1. Ge13S39Se48 glass: an ML model of a learned potential specific mass 3.2 g/cm^3
2. Ga10Ge7Sb13Se70 glass: an ML model of a learned potential specific mass 4.7 g/cm^3
3. amorphous As26Sb12Te62: an ML model of a learned potential specific mass 5.7 g/cm^3
4. Si0.72Ta0.28O2.14 glass: an ML model of a learned potential specific mass 3.5 g/cm^3
5. Ga15Ge31Se24Te30 glass: an ML model of a learned potential specific mass 5.0 g/cm^3
6. amorphous As63La28Sr9 oxide: an ML model of a learned potential specific mass 4.6 g/cm^3
7. Y0.39Si0.36Al0.25O1.68 glass: an ML model of a learned potential specific mass 3.7 g/cm^3
8. Si0.7Al0.25Ti0.05OxNy glass (N/(N+O) = 0.24): an ML model of a learned potential specific mass 2.6 g/cm^3